Crystal	Symmetry	Method	Density of states at the Fermi level [per eV per atom]
I1 Mn1 Se1	Pmmn	ML-r2SCAN+rVV10	0.328